Machine-learning estimates, not calculations

Compound; Symmetry; System; Theory; Result
Si; -; O at an interstitial site next to a substitutional Ag dopant; estimated hybrid DFT (HSE06); Eb ((Ag_Si-O_i) (q = -1) formed from Ag_Si (q = -1) + O_i (q = 0), > 0 is attractive) 0.5 eV
wurtzite GaN; P63mc; Sn on Ga's site next to interstitial F; ML-hybrid DFT (HSE06); Eb ((Sn_Ga-F_i) (q = +2) formed from Sn_Ga (q = +1) + F_i (q = +1), > 0 is attractive) -0.59 eV
rutile TiO2; -; Cu dopant on a Ti site next to a Cl dopant on an O site; ML-estimated hybrid DFT (HSE06); Eb ((Cl_O-Cu_Ti) (q = -1) formed from Cl_O (q = +1) + Cu_Ti (q = -2), > 0 is attractive) 0.77 eV
monoclinic HfO2; P21/c; N at an interstitial site next to an In dopant on a Hf site; estimated hybrid DFT (HSE06); Eb (neutral pair from neutral constituents, > 0 is attractive) 2.53 eV